crystal  space group  case  theory  remark  result
trigonal Al3As2PW3O21  P-3  -  ML-r²SCAN+U+rVV10  -  Young modulus 145 GPa
monoclinic ScGaBr4  C2/m  300 K  ML-r²SCAN+rVV10  -  phonon thermal conductivity κph in grains of size 100 nm 0.79 W/mK
monoclinic Li2USeS2  C2/m  300 K  ML-r²SCAN+rVV10  -  Wigner coherence term as a percentage of total κL 8.4
tetragonal Ba3LiTi4N3  P4/mbm  -  ML-r²SCAN  -  worst-axis resistivity scaling figure of merit ρ0 × λ 93 ×10⁻¹⁶ Ω m²
cubic Mg2Ga3Ni7Ge2Ru2  F-43m  -  ML-r²SCAN  -  Im ε_inter at ħω = 0.75 eV 44.3
ReRh9W19  I4mm  -  ML-r²SCAN  -  Im ε_inter at ħω = 1.25 eV 43.3
tetragonal GdCo2Si2  I4/mmm  -  ML-r²SCAN  -  C44 120.2 GPa
cubic CuTa4Sn4Se4  F-43m  -  ML-r²SCAN  -  density 9.3 g cm⁻³
Ca9Zr2Ti4Ga27  P-1  -  ML-r²SCAN  -  solar absorptance of an opaque sample 41.9 %
monoclinic Pt8Ga3Ge  Pm  -  ML-r²SCAN  -  lowest unscreened intraband plasma energy over electric-field directions 2.73 eV
BaCa2S3O12  Pnma  at 300 K  ML-r²SCAN  -  anharmonic linewidth/frequency (heat-capacity-weighted, %) 5.07
Pm-3m NiAl(110) on Pm-3m SrTiO3(100)  -  -  ML-r²SCAN+rVV10 with HSE06 band edges  this method failed a lab check  ΦBp 3.09 eV
Ac6LaH12Ru3O6  P4/mmm  -  ML-r²SCAN  -  ferromagnetic stabilization energy relative to the lowest competing magnetic order -1 meV per magnetic atom
Al2FeB4  Pmmm  -  ML-r²SCAN  -  atomic volume 8.74 Å³ per atom
orthorhombic Na2PdO2  Immm  -  ML-r²SCAN  -  electronic dipole polarizability 8.1 Å³ per formula unit
Ti3ScC4  Cmmm  -  ML-r²SCAN  -  ZPVE 78 meV/atom